crystal, symmetry, functional, electron polaron mass [m_e]
AgBi2SbS6, R3, ML-r2SCAN+rVV10 and r2SCAN, 1.16
YVO4, P2/c, ML-DFT (r2SCAN), 8.4
monoclinic lithium zinc silicate (Li2ZnSiO4), Pc, ML-DFT (r2SCAN), 0.65
SrCu2SiSe4, I-42m, ML-r2SCAN+rVV10 and r2SCAN, 0.259
monoclinic SnSi2O6, C2/c, ML-DFT (r2SCAN), 0.70
monoclinic sodium platinum fluoride Na3PtF7, Cm, ML-DFT (r2SCAN), 14.0
triclinic Li4Mg3ZnPN3, P-1, ML-DFT (r2SCAN), 0.340
monoclinic Np3Bi9Sb4Te24, Cc, ML-r2SCAN+rVV10 and r2SCAN, 0.349